Surrogate-model predictions

compound, space group, case, functional, result
SiC, -, "interstitial Cr atoms, q = +3, 4H", ML-predicted r2SCAN, rate-limiting migration barrier 2.84 eV
Al2O3, R-3c, "interstitial I atoms, q = +1, corundum", surrogate r2SCAN, migration energy 1.61 eV
Ta, -, "Ta-site Mg with an adjacent Ta vacancy, bcc", estimated r2SCAN, activation energy for migration 0.83 eV
orthorhombic YF3, -, Hf(i) [+2], estimated HSE06, migration barrier 1.98 eV
BAs, F-43m, "interstitially diffusing Pt [0], zinc-blende", ML-predicted r2SCAN, rate-limiting migration barrier 1.3 eV
InP, F-43m, "C in interstitial configuration in the -2 charge state, zinc-blende", surrogate HSE06, energy barrier for diffusion (excluding formation) 1.3 eV
ZnTe, F-43m, "interstitially diffusing W [+1], zinc-blende", ML-r2SCAN, kinetic barrier to long-range diffusion 1.06 eV
TaC, Fm-3m, "Mo on the C site paired with a C vacancy, rock-salt", ML-predicted r2SCAN, migration barrier 3.95 eV
ZnO, P63mc, "migration of interstitial I, wurtzite, charge -1", ML-r2SCAN, migration barrier 0.92 eV
Ag, -, "He_i, fcc", surrogate r2SCAN, hopping barrier for long-range diffusion 0.12 eV
GaP, F-43m, "Si migration by the vacancy mechanism, zinc-blende, on Ga's site, paired with a vacancy of Ga, charge -2", surrogate HSE06, migration barrier 2.64 eV
monoclinic ZrO2, -, interstitial Cr atoms with charge +2, ML-HSE06, long-range migration barrier 2.69 eV
Si3N4, -, "interstitially diffusing Mn in the +3 charge state, β-phase", estimated r2SCAN, migration barrier 0.26 eV
Si, Fd-3m, "interstitial bromine diffusion, diamond-cubic, charge -1", surrogate r2SCAN, kinetic barrier to long-range diffusion 1.18 eV
C, -, "B atom at an interstitial site with charge 0, diamond-cubic", estimated HSE06, energy barrier for diffusion (excluding formation) 1.45 eV
HfO2, P21/c, "interstitial Ru atom carrying total charge +4, monoclinic", ML-estimated HSE06, migration barrier 3.22 eV